Estimated by a model fitted to DFT

ML-estimated HSE06 run on monoclinic HfO2, In occupying one Hf site directly beside Li occupying one Hf site finished: charge-conserving binding energy for In_Hf(-1) + Li_Hf(-3) → In_Hf–Li_Hf(-4) = -0.49 eV
ML-predicted HSE06 run on silicon, nearest-neighbour pair of the Se-on-Si substitution and the Ag-on-Si substitution finished: energy gain upon Ag_Si(0) + Se_Si(+1) → Ag_Si–Se_Si(+1) = 1.76 eV
ML-HSE06 run on wurtzite GaN, complex of Ag substituting for Ga and substitutional Hf on the Ga sublattice finished: association energy for Ag_Ga(-2) + Hf_Ga(+1) → Ag_Ga–Hf_Ga(-1) = 1.07 eV
estimated HSE06 run on low quartz (SiO2), Na_i interstitial beside a Ga_O substitution finished: binding energy (attraction positive) for Ga_O(0) + Na_i(+1) → Ga_O–Na_i(+1) = 0.57 eV